Estimated by a model fitted to DFT

surrogate HSE06 predicts that a nearest-neighbor pair of Ta at a Zr site and Ba in place of one Zr atom in monoclinic ZrO2 (space group P21/c) has a fixed-charge binding energy for Ba_Zr(-2) + Ta_Zr(0) → Ba_Zr–Ta_Zr(-2) of 0.17 eV.
estimated HSE06 gives a nearest-neighbor pair of a hydrogen atom at an interstitial site and a Zr_Al substitution in θ-Al2O3 a E_B (neutral) of 3.72 eV.
ML-HSE06 gives a nearest-neighbor pair of substitutional P on the Si sublattice and Mg on the Si site in zinc-blende SiGe (space group F-43m) (an ordered alloy) a binding energy (Fermi level at mid-gap) of 0.67 eV.
ML-predicted HSE06 predicts that vacancy-mediated arsenic diffusion in HfO2 (space group P21/c) (monoclinic, on Hf's site, paired with a vacancy of Hf, charge -3) has a migration barrier of 3.54 eV.
ML-HSE06 predicts that substitutional zirconium on the tungsten sublattice beside indium at a tungsten site in bulk 2H-WSe2 has a binding energy associated with In_W(-1) + Zr_W(-1) → In_W–Zr_W(-2) of -0.19 eV.
ML-HSE06 hybrid DFT gives a vanadium interstitial defect neighboring a cobalt interstitial defect in anatase (titanium(IV) oxide) a binding energy (positive if they attract) (Fermi level at the conduction band's bottom) of 0.22 eV.
estimated HSE06 gives interstitial Cr directly beside a single As atom replacing Si in silicon (remark: shallow levels aren't counted) a E_C − ε(+2/+1) of 0.53 eV.
ML-predicted HSE06 predicts that Ag interstitial [+2] in zinc-blende ZnS has a rate-limiting migration barrier of 0.51 eV.